# Machine-learning estimates for known or invented materials

an ML model of the study of adsorption in HSE06 (starting from r²SCAN's structures) run on HoBiO₃(121) slab in Pnma finished: ΔE_ads(NH₃) at the HSE06 level = -1.0 eV
an ML model of the study of adsorption in HSE06+D4 (starting from r²SCAN's structures) run on Zr₈GeSi₇(11̄1) slab in P1̄ finished: energy of adsorption of oxygen from D4-corrected HSE06 = -1.6 eV
ML-RPBE run on La3Ir2In4 in P-6, (10-10) surface finished: E_ads(Cl) from RPBE = -2.2 eV
ML-r2SCAN run on NdCuGe₂(010) slab in Cmcm finished: E_ads(F) from r2SCAN = -1.5 eV
an ML model of the study of adsorption in HSE06+D4 (starting from r²SCAN's structures) run on Ba3WO5Br2 in Cmcm, (010) surface finished: energy of adsorption of fluorine from D4-corrected HSE06 = 1.4 eV
ML-RPBE run on Sc₂Ga₃(100) slab in I4̄3d finished: CH₃ adsorption energy (RPBE) = 0.4 eV
an ML model of the study of adsorption in HSE06 (starting from r²SCAN's structures) run on ScHfZrCu(100) slab in P4mm finished: hybrid-DFT (HSE06) adsorption energy for *F = -2.9 eV
an ML model of the study of adsorption in HSE06 (starting from r²SCAN's structures) run on PbGe₂O₆(101̄) slab in C2/m finished: ΔE_ads(OH) at the HSE06 level = 1.5 eV